# Approximate values from a learned model for real and hypothetical materials (not first-principles results)

Formula & Symmetry & System & Functional & Result \\
\hline
La$_2$PdCuGe$_2$ & P$\bar{6}$m2, #187 & (10$\bar{1}$0) facet & ML-r2SCAN & CH$_3$ adsorption energy using the regularized-restored SCAN (r²SCAN) functional 0.09 eV \\
BaLa2Se4 & I-42d & (100) surface & an ML model of the study of adsorption in HSE06+D4 (starting from r²SCAN's structures) & HSE06-D4 adsorption energy of OH 0.25 eV \\
YAlSb$_2$ & C222$_1$, #20 & (131) facet & an ML model of the study of adsorption in HSE06 (starting from r²SCAN's structures) & hybrid-DFT (HSE06) adsorption energy for *N -0.29 eV \\
ZnW4Mo4 & Fmmm & (001) surface & ML-r2SCAN & H$_2$O adsorption energy using the regularized-restored SCAN (r²SCAN) functional -0.53 eV \\